To the reader: each result here is what a machine-learned model estimates the named functional would give, not a calculation or measurement. Some random noise has been added.

System: Pd(111) on S-ended Ti2SC(0001) (211 MAX structure) with B impurities at 1.1e15 cm⁻² trapped beneath the film (remark: this method has passed no lab check, and failed one on pairs that react); functional: surrogate r2SCAN+rVV10; work of separation (relaxed, with the impurity staying on whichever surface gives the lower energy): 2.1 J/m².
For one Zr atom in an interstitial position at the Ge(111) face beneath a layer of Ta2C (remark: an idealized interface), surrogate r2SCAN gives the energy of segregation (dopant at the optimal interface site minus dopant in the semiconductor) as -2.14 eV.
Turning to Ag(001)/bixbyite-type Sc2O3(110) with 5.9 atoms/nm² of F between film and substrate (remark: not checked against measurements), the surrogate r2SCAN work of separation (relaxed separated slabs minus the joined interface, per unit area, with the impurity on its preferred side) amounts to 1.0 J/m2.
Turning to Si (Fd-3m) with the Ti interstitial sitting right next to a single O interstitial, the surrogate HSE06 binding energy (separated minus paired, all defects neutral) amounts to 0.60 eV.
In the case of the NiAl(110)/rhenium diboride-type ReB2(10-10) interface with an amount of F equivalent to 0.44 ML (remark: this method has passed no lab check, and failed one on pairs that react), the relaxed work of separation (cost per unit area of detaching the film, with the impurity on the more favourable face) from surrogate r2SCAN+rVV10 is about 0.81 J/m2.
Surrogate r2SCAN+rVV10 predicts the relaxed work of separation (cost per unit area of detaching the film, with the impurity on the more favourable face) for the Ni(001)/rock salt-type TaN(001) interface with C at 4.2 atoms per nm² (remark: this method has passed no lab check, and failed one on pairs that react) to be 3.3 J/m².
Q: What is the surrogate r2SCAN relaxed work of separation for the Pd(001)/fluorite-type CdF2(111) interface after the addition of C at an areal density of 3.2 nm^-2 (remark: not checked against measurements)? A: about 0.57 J/m².
The surrogate r2SCAN result for the work of separation of a layer of Au(001) on a substrate of CrB-type VB(111) with an amount of B equivalent to 1 ML sandwiched between them (remark: not checked against measurements) is about 2.3 J/m².
For the relaxed interfacial work of separation of the Hf(0001)/Fe2P-type Pd2Si(11-21) interface after the addition of an amount of N equivalent to 3/4 ML (remark: not checked against measurements), surrogate r2SCAN yields 1.6 J/m².
The predicted relaxed work of separation (cost per unit area of detaching the film, with the impurity on the more favourable face) for the Pb(001)/YF3(001) (β-YF3 structure) junction incorporating Mg at a dose of 1.1e15 cm^-2 (remark: not checked against measurements), using surrogate r2SCAN, is 0.8 J/m2.
As for Nb(110) on BaO-ended BaTiO3(001) (cubic perovskite structure) with an amount of F equivalent to 0.83 ML trapped beneath the film (remark: not checked against measurements), the relaxed work of separation (impurity left on the energetically preferred surface) with surrogate r2SCAN comes out at about 0.78 J/m².
In the case of a defect pair in GaP with Br at a site normally held by P next to interstitial Au, the pair binding energy (energy of the isolated neutral defects minus that of the neutral pair) from surrogate HSE06 is 1.3 eV.
The predicted interface segregation energy for B on the Si sublattice at the WC (WC type)/Si(001) interface (remark: an idealized interface), using surrogate r2SCAN, is -1.2 eV.
Result for one Li atom in an interstitial position immediately neighbouring the Ba-on-B substitution in zinc-blende BAs, surrogate HSE06 level, binding energy (neutral pair relative to its separate neutral parts, positive if bound): 2.3 eV.
